Calculated results with some random noise added

Crystal & System & Functional & Remark & Result \\
\hline
orthorhombic Si2N2O & F on O's site next to O on N's site & approximate HSE06 & - & position of the +2/0 level above the VBM 2.53 eV \\
wurtzite AlN & Hf on Al's site & approximate HSE06 & - & transition level above valence band (0/-1) 5.45 eV \\
4H-SiC & complex of F at a C site and a vacancy on the Si site & approximate HSE06 & v_Si can rearrange into a lower defect & binding energy associated with F_C(+2) + v_Si(0) → F_C–v_Si(+2) 4.35 eV \\
β-Ga2O3 & interstitial Ni atoms with charge +1, unpaired electrons: 1 & approximate r2SCAN & - & energy barrier for diffusion (excluding formation) (along [0 1 0]) 0.59 eV \\